Calculated results with some random noise added

{"formula": "bulk 2H-MoS2", "case": "selenium replacing a sulfur atom beside substitutional niobium on the molybdenum sublattice", "xc": "approximate HSE06", "binding energy (positive if they attract) (Fermi level at the valence band's top) [eV]": 0.3}
{"formula": "alpha-Al2O3", "sg": "R-3c", "case": "Ca on the Al site", "xc": "approximate HSE06", "transition level above valence band (+2/+1) [eV]": -0.23}
{"formula": "germanium", "case": "single Bi atom replacing Ge with As substituting for Ge as its nearest neighbour", "xc": "approximate HSE06", "energy lowering upon pairing, As_Ge(+1) + Bi_Ge(+1) → As_Ge–Bi_Ge(+2) [eV]": 0.22}
{"formula": "SiGe", "sg": "F-43m", "case": "diffusing P interstitials [+1], ordered zinc-blende", "xc": "approximate r2SCAN", "migration barrier (in all three dimensions) [eV]": 0.29}
{"formula": "A-type La2O3", "case": "N in place of one O atom paired with a H_i interstitial", "xc": "approximate HSE06", "complex binding energy with E_F at mid-gap [eV]": 1.55}
{"formula": "zircon, ZrSiO4", "case": "N on the O sublattice adjacent to a single O vacancy", "xc": "approximate HSE06", "remark": "N_O–v_O(+1) has rearranged away from the named sites", "+2/+1 level below the conduction band minimum [eV]": 5.04}
{"formula": "zinc-blende GaAs", "case": "Ga monovacancy and one N atom in place of a host As atom side by side", "xc": "approximate HSE06", "remark": "v_Ga can rearrange into a lower defect", "binding energy associated with N_As(0) + v_Ga(-2) → N_As–v_Ga(-2) [eV]": 0.64}
{"formula": "3C-SiC", "case": "V_C-V_Si complex", "xc": "approximate HSE06", "remark": "v_Si can rearrange into a lower defect", "binding energy at E_F = mid-gap [eV]": 3.33}